Machine-learning estimates, not calculations

Q: What does estimated HSE06 give for P on O's site next to a vacancy of Be in wurtzite BeO?
A: The binding energy in the neutral charge state is 5.34 eV.